Every entry in this file is a machine-learned estimate of what the listed functional would return, not a calculated or measured result. Some random noise has been added.

Entry for the Nb(110)/rock salt-type LiF(110) interface after the addition of 7.5 atoms of H per square nanometre (remark: this method failed a lab check: a work of adhesion's change between two substrates): ML-estimated r2SCAN+rVV10 relaxed separation work (lower of the values for leaving the impurity on the film or on the substrate) = 0.58 J m⁻².
With ML-estimated r2SCAN, the interfacial work of separation for the Cu(111)/MoSi-terminated A15-type Mo3Si(001) interface with 1.2e15 Ti atoms per square centimetre (remark: not checked against measurements) is about 3.0 J m⁻².
We consider a film of Bi(0001) on anti-anatase-type Mo2N(100) with an amount of S equivalent to 1.43 ML at the interface (remark: not checked against measurements), for which the ML-estimated r2SCAN work of adhesion (energy per area to part the interface into relaxed surfaces, leaving the impurity where the energy is lower) is 0.0 J m⁻².
The ML-estimated r2SCAN number for the film-substrate work of separation (including relaxation, with the impurity remaining on the surface where it is more stable) of the RuAl(110)/fluorite-type CaF2(110) junction incorporating a sheet density of 9.6e14 C atoms per cm² (remark: not checked against measurements) is 0.4 J m⁻².
We report the ML-estimated r2SCAN+rVV10 work of adhesion (energy per area to part the interface into relaxed surfaces, leaving the impurity where the energy is lower) for Pb(001) on MnP-type NiSi(111) with an amount of O equivalent to 1.22 ML trapped beneath the film (remark: this method has passed no lab check, and failed one on pairs that react) as about 0.5 J m⁻².
